Estimates for ideal, clean interfaces

crystal; theory; remark; result
CuAu-I-type MnPt(001) on orthorhombic Sb2Se3(100); estimated r2SCAN+rVV10; this method failed a lab check: work of separation; ideal work of separation (W_sep) 2.01 J m⁻²
Al3Sc(111)–Nb2C(01−12) interface; estimated r2SCAN+rVV10; this method has passed no lab check, and failed one on pairs that react; separation work 2.95 J m⁻²
tetragonal Bi2O2Se(101) on rhombohedral CaCN2(01-12); estimated r2SCAN+rVV10; -; ideal work of separation (W_sep) 0.46 J m⁻²
hexagonal Nb5N6(0001) on hexagonal Mg(0001); estimated r2SCAN+rVV10; -; ideal work of separation (W_sep) 1.44 J m⁻²
monoclinic TiO(201) on tetragonal NbP(101); estimated r2SCAN+rVV10; -; ideal work of separation (W_sep) 2.81 J m⁻²
cubic Rb3AuO(110) on tetragonal CuInS2(110); estimated r2SCAN+rVV10; -; ideal work of separation (W_sep) 0.9 J m⁻²
orthorhombic PtGe2(110) on body-centered cubic Na(110); estimated r2SCAN+rVV10; -; ideal work of separation (W_sep) 1.16 J m⁻²
hexagonal Ti(10-10) on orthorhombic As2SO6(001); estimated r2SCAN+rVV10; this method failed a lab check: work of separation; ideal work of separation (W_sep) 4.57 J m⁻²
α-CaF2(110) on cubic Rb2Se(110); estimated r2SCAN+rVV10; -; ideal work of separation (W_sep) 0.67 J m⁻²
cubic BaF2(111) on monoclinic Bi2O3(010); estimated r2SCAN+rVV10; -; ideal work of separation (W_sep) 0.31 J m⁻²
tetragonal In2S3(001) on tetragonal BaMoO4(001); estimated r2SCAN+rVV10; -; ideal work of separation (W_sep) 0.64 J m⁻²
orthorhombic PdSi(101) on TiO2(110) (P4_2/mnm); estimated r2SCAN+rVV10; this method failed a lab check: work of separation; ideal work of separation (W_sep) 0.99 J m⁻²
P213 PdGa(111) on P63/mmc Zn(0001); estimated r2SCAN+rVV10; -; ideal work of separation (W_sep) 2.39 J m⁻²
γ-Ni(110) on D8m W5Si3(100); estimated r2SCAN+rVV10; -; ideal work of separation (W_sep) 3.73 J m⁻²
cubic LaH2(111) on cubic AlP(110); estimated r2SCAN+rVV10; this method failed a lab check: work of separation; ideal work of separation (W_sep) 1.34 J m⁻²
Fd-3m NdMg2(111) on Pm-3n Nb3Ge(111); estimated r2SCAN+rVV10; -; ideal work of separation (W_sep) 2.72 J m⁻²
Cu3Au-type VIr3(100) on cubic Si(110); estimated r2SCAN+rVV10; this method failed a lab check: work of separation; ideal work of separation (W_sep) 4.89 J m⁻²
cubic InAs(100) on cubic PbS(110); estimated r2SCAN+rVV10; -; ideal work of separation (W_sep) 0.76 J m⁻²
orthorhombic YGe3(010) on tetragonal SrGa4(112); estimated r2SCAN+rVV10; -; ideal work of separation (W_sep) 1.62 J m⁻²
tetragonal SnO2(110) on tetragonal Ga2AsP(100) [zincblende (110)]; estimated r2SCAN+rVV10; -; ideal work of separation (W_sep) 1.44 J m⁻²
orthorhombic V3B4(110) on body-centered cubic Ta(110); estimated r2SCAN+rVV10; -; ideal work of separation (W_sep) 4.89 J m⁻²
tetragonal Si3Ge(112) [diamond structure (110)] on bixbyite-type Pr2O3(110); estimated r2SCAN+rVV10; -; ideal work of separation (W_sep) 1.98 J m⁻²
tetragonal Pd4Se(001) on body-centered cubic Mo(100); estimated r2SCAN+rVV10; -; ideal work of separation (W_sep) 4.75 J m⁻²
P6/mmm YCu5(10-10) on P-6m2 MoP(10-11); estimated r2SCAN+rVV10; -; ideal work of separation (W_sep) 3.32 J m⁻²